P6/mmm MgB2(10-11) on P-4m2 InGaSb2(100) [zincblende (110)] | ML-r²SCAN+rVV10 with HSE06 band edges (remark: this method failed a lab check) | electron Schottky barrier -0.04 eV
tetragonal V3B2(100)/hexagonal WSe2(0001) interface | ML-r²SCAN+rVV10 with HSE06 band edges (remark: this method failed a lab check) | electron Schottky barrier 0.51 eV
I4/mmm MoSi2(110) on C2/m Lu2Si2O7(110) | ML-r²SCAN+rVV10 with HSE06 band edges (remark: this method failed a lab check) | electron Schottky barrier 2.01 eV
orthorhombic LaRh(010)/cubic HfO2(111) interface | ML-r²SCAN+rVV10 with HSE06 band edges (remark: this method failed a lab check) | electron Schottky barrier 1.02 eV